Machine-learning estimates, not calculations

With ML-HSE06, we obtain for Cd on C's site next to Si on C's site in 4H-SiC (P63mc) (remark: shallow levels aren't counted) a 0/-1 level relative to the VBM of 1.82 eV.
Calculations on Nb migration by the vacancy mechanism in Mo (Im-3m) (bcc, on Mo's site, paired with a vacancy of Mo) with ML-estimated r2SCAN yield a migration enthalpy of 1.5 eV.
With ML-estimated HSE06, we obtain for a Hf interstitial next to interstitial N in monoclinic HfO2 (remark: shallow levels aren't counted) a (+3/+1) level measured from the valence band maximum of 2.91 eV.
Calculations on a single Fe interstitial and substitutional P on the In site side by side in zinc-blende InP with ML-estimated HSE06 yield an association energy for P_In(+2) + Fe_i(+1) → P_In–Fe_i(+3) of -0.4 eV.
With ML-predicted HSE06, we obtain for the 1NN complex of the Li interstitial with Cd substituting for Mg in MgO (Fm-3m) a pair binding energy at total charge +1 of 0.09 eV.
With ML-estimated HSE06, we obtain for the K-on-Sn substitution and the Mg-on-Sn substitution on neighbouring sites in rutile SnO2 (P42/mnm) a pair binding energy (K_Sn(0) + Mg_Sn(0) → K_Sn–Mg_Sn(0)) of 2.43 eV.
Calculations on interstitial As [+1] in α-Al2O3 with ML-estimated r2SCAN yield a hopping barrier for long-range diffusion of 2.17 eV.
Calculations on a Sb atom occupying a Ga site next to Sb substituting for Ga in wurtzite GaN with surrogate HSE06 (remark: shallow levels aren't counted) yield a transition level above valence band (+3/+2) of 2.8 eV.
With surrogate HSE06, we obtain for a vacancy on the zirconium site next to an extra, interstitial nitrogen atom in HfZrO4 (Pc) (an ordered alloy) an energy released by the reaction v_Zr(-4) + N_i(+1) → v_Zr–N_i(-3) of 2.5 eV.
Calculations on a single Na interstitial immediately neighbouring Zn occupying one In site in cubic In2O3 with ML-estimated HSE06 yield a binding energy, neutral complex from neutral partners of 2.56 eV.
With ML-predicted HSE06, we obtain for the Sn_Si-V_N pair in β-Si3N4 a binding energy (positive if they attract) (Sn_Si(0) + v_N(+1) → Sn_Si–v_N(+1)) of 1.68 eV.
Calculations on the Zr interstitial in the +2 charge state in GaSb (F-43m) (zinc-blende) with ML-predicted HSE06 yield a migration enthalpy of 1.68 eV.
With ML-predicted r2SCAN, we obtain for Ti substituting Ge and migrating via a Ge vacancy in the +1 charge state in germanium a migration barrier of 1.45 eV.
With ML-predicted HSE06, we obtain for interstitial Cu next to interstitial Li in zinc-blende GaAs a neutral complex dissociation energy of 0.65 eV.
Calculations on the 1NN complex of a single Sn atom replacing Al with the Y_Al substitutional defect in wurtzite AlN (P63mc) with ML-HSE06 (remark: shallow levels aren't counted) yield a transition level above valence band (+1/-1) of 4.37 eV.
Calculations on the In_Si substitutional defect and an interstitial Cl atom on neighbouring sites in silicon with ML-predicted HSE06 yield a fixed-charge binding energy for In_Si(-1) + Cl_i(+1) → In_Si–Cl_i(0) of 0.73 eV.
Calculations on an extra, interstitial H atom beside a Cl_i interstitial in cubic BN with estimated HSE06 (remark: shallow levels aren't counted) yield a 0/-1 transition level relative to the CBM (downward) of 0.64 eV.
With surrogate HSE06, we obtain for substitutional tellurium on the oxygen sublattice next to tungsten substituting for indium in InGaZnO4 (P2/m) (an ordered alloy) (remark: shallow levels aren't counted) a E(+3/+2) − E_VBM of 2.01 eV.
Calculations on Fe on Ga's site next to interstitial Cu in β-Ga2O3 with estimated HSE06 yield a binding energy (positive if they attract) (Fermi level at the conduction band's bottom) of 0.8 eV.
With ML-predicted HSE06, we obtain for a nearest-neighbor pair of titanium at a lanthanum site and scandium substituting for lanthanum in rhombohedral LaAlO3 a neutral complex dissociation energy of 0.07 eV.
With estimated HSE06, we obtain for the +1 state of Br_int in fluorite CaF2 a kinetic barrier to long-range diffusion of 1.18 eV.
Calculations on interstitial chromium next to interstitial manganese in diamond (C) with ML-predicted HSE06 (remark: shallow levels aren't counted) yield a +1/0 charge-state transition energy above the VBM of 3.71 eV.
Calculations on a complex of the P_O substitutional defect and interstitial Cl at nearest-neighbour separation in rutile TiO2 (P42/mnm) with ML-HSE06 (remark: shallow levels aren't counted) yield a transition level above valence band (+2/0) of 2.09 eV.
Calculations on an Al_Mo substitution paired with a C_Mo substitution in bulk 2H-MoS2 with estimated HSE06 (remark: shallow levels aren't counted) yield a (-1/-2) level measured from the valence band maximum of 0.55 eV.